Crystal  Space group  Case  Theory  Remark  Result
Ag2HgS4Si  Pmn2_1  gallium dopant on a silicon site  ML-HSE  further charges may be stable  (+1/0) donor level above the valence band 0.1 eV
Mo (110) coating on MnP-structured IrSi (011)  -  -  ML-r2SCAN+rVV10  this method failed a lab check  work of separation (WoS) 4.4 J m-2
amorphous SiO2–HfO2 dielectric stack incorporating a layer of Ca–Ga–O with cation fractions of 75% Ca and 25% Ga  -  -  ML-r²SCAN  a learned potential made the glass; this method failed a lab check; the HfO2 is largely crystalline  ΔVT -0.66 V
Mg2O7Pb2  Ima2  -  ML-r²SCAN  -  CBM effective mass 0.4 mₑ
LiO4SiY  P2_1/c  -  ML-HSE06, on the structure from r2SCAN  -  electronic contribution to the relative permittivity at the HSE06 level 2.9
Sr0.5Pb0.5Hf0.75Sn0.25O3–Ba0.5Pb0.5ZrO3 heterointerface (substrate: Ba0.5Sr0.5Sn0.25Ti0.75O3(001))  -  -  an ML model of a dielectric-dependent hybrid + SOC  this method failed a lab check  band offset CBM(Ba0.5Pb0.5ZrO3) − CBM(Sr0.5Pb0.5Hf0.75Sn0.25O3) -0.1 eV
Ca in the Ir matrix (T = 650 K)  -  -  ML-r²SCAN  -  segregation free energy at grain boundaries (ΔF_seg) -1.5 eV
Sr2Sn (100) deposited on GeSe (100)  -  -  ML-r2SCAN+rVV10  this method failed a lab check  work of interfacial separation 1.0 J m-2
W (110) coating on K2NiF4-structured Sr2TiO4 (001)  -  -  ML-r2SCAN+rVV10 with HSE06 band edges  -  n-type Schottky barrier -0.2 eV
TiNbRhAu  R3m  neutral Ti vacancy, Ti-rich  ML-r²SCAN  -  E_f 2.2 eV
MgAl2SiO6  Cmcm  -  ML-r²SCAN  -  bulk modulus K 165 GPa
CuSiZr4  P4/mcc  -  ML-GGA-PBEsol  -  bulk modulus K 124 GPa